Estimated by a model fitted to DFT

o-HfO2 (Pca21), 1NN complex of the V_O defect with the B-on-Hf substitution | estimated HSE06 | binding energy evaluated at mid-gap 1.83 eV
SiC (P63mc), mobile interstitial Zr carrying total charge +2, 4H | ML-estimated r2SCAN | kinetic barrier to long-range diffusion 2.33 eV
theta-Al2O3, complex of a Li atom occupying an Al site and Sr at an Al site | estimated HSE06 | pair binding energy (Li_Al(0) + Sr_Al(0) → Li_Al–Sr_Al(0)) 1.82 eV